Estimated by a model fitted to DFT

| Formula | Functional | Remark | Result |
|---|---|---|---|
| Cu(001) deposited on bixbyite-structured Y<sub>2</sub>O<sub>3</sub>(110) | ML-estimated r2SCAN+rVV10 | this method failed a lab check: a work of adhesion's change between two substrates | work of interfacial separation per unit area 1.19 J m⁻² |
| hexagonal Cd(10-10) deposited on rhombohedral CuInO<sub>2</sub>(11-20) | ML-estimated r2SCAN+rVV10 | this method failed a lab check: work of separation | interface separation energy 1.24 J m⁻² |
| CsCl-type PrMg(111) deposited on tetragonal CdAs<sub>2</sub>(110) | ML-estimated r2SCAN+rVV10 | this method failed a lab check: work of separation | interface separation energy 2.12 J m⁻² |
| trigonal BaMg<sub>2</sub>Sb<sub>2</sub>(10-11) deposited on TiO<sub>2</sub>(100) [P4<sub>2</sub>/mnm] | ML-estimated r2SCAN+rVV10 | - | interface separation energy 0.72 J m⁻² |
| Pnma IrSi(010) on Fm-3m LaH2(110) | ML-estimated r2SCAN+rVV10 | - | interface separation energy 1.98 J m⁻² |
| A-Nd<sub>2</sub>O<sub>3</sub>(0001) deposited on trigonal SrMg<sub>2</sub>As<sub>2</sub>(0001) | ML-estimated r2SCAN+rVV10 | - | interface separation energy 1 J m⁻² |
| W5Si3-type V<sub>5</sub>Si<sub>3</sub>(100) deposited on cubic ScAl<sub>3</sub>(100) | ML-estimated r2SCAN+rVV10 | - | interface separation energy 3.5 J m⁻² |
| Li(110) deposited on SiC(10−10) (4H type) | ML-estimated r2SCAN+rVV10 | this method failed its lab check | work of interfacial separation per unit area 2.88 J m⁻² |
| TiSi<sub>2</sub>(111) [Fddd] deposited on PbFCl-type NdSF(001) | ML-estimated r2SCAN+rVV10 | this method failed a lab check: work of separation | interface separation energy 0.71 J m⁻² |
| tetragonal Zr<sub>2</sub>Ni(101) deposited on orthorhombic FeB(110) | ML-estimated r2SCAN+rVV10 | - | interface separation energy 4.31 J m⁻² |
| MAX-phase Zr<sub>2</sub>InN(0001) deposited on cubic NbO(100) | ML-estimated r2SCAN+rVV10 | - | interface separation energy 4 J m⁻² |
| B1 HoAs(100) deposited on monoclinic CuAl(10-1) | ML-estimated r2SCAN+rVV10 | - | interface separation energy 1.66 J m⁻² |